Surrogate-model predictions

[ML-predicted r2SCAN+rVV10] MgSiN₂ (010)/ZnGeN₂ (010) interface: W_sep = 4.35 J m⁻²
[ML-predicted r2SCAN+rVV10] Li₂PdO₂ (001)/Sr₃Sn₂O₇ (100) interface: W_sep = 0.86 J m⁻²
[ML-predicted r2SCAN+rVV10] rhombohedral LaAlO₃ (011̄2)/CuCl (100) interface: W_sep = 1.54 J m⁻²
[ML-predicted r2SCAN+rVV10] AuZn (111)/TaO₂ (100) interface: W_sep = 0.95 J m⁻²
[ML-predicted r2SCAN+rVV10] PtCoO₂ (0001)/YSe (100) interface: W_sep = 4.48 J m⁻²
[ML-predicted r2SCAN+rVV10] I41/amd CaCrO4(100) on I-42d MgGeAs2(100): W_sep = 0.6 J m⁻²
[ML-predicted r2SCAN+rVV10] Im-3m V(100) on Cmcm Hf3AlN(001): W_sep = 3.74 J m⁻²
[ML-predicted r2SCAN+rVV10] AlPO₄ (101̄2) with a La (001) overlayer (remark: this method failed a lab check: a work of adhesion's change between two substrates): W_sep = 1.27 J m⁻²
[ML-predicted r2SCAN+rVV10] ScPt (111)/CdTe (111)A interface (remark: this method failed a lab check: work of separation): W_sep = 1.66 J m⁻²
[ML-predicted r2SCAN+rVV10] P-3m1 PdTe2(0001) on P6322 Ni3N(0001): W_sep = 2.36 J m⁻²
[ML-predicted r2SCAN+rVV10] tetragonal MoO₂ (001)/Ti₂O (101̄0) interface: W_sep = 4.61 J m⁻²
[ML-predicted r2SCAN+rVV10] TiO₂ (101) (I4₁/amd)/AlP (111)A interface: W_sep = 1.16 J m⁻²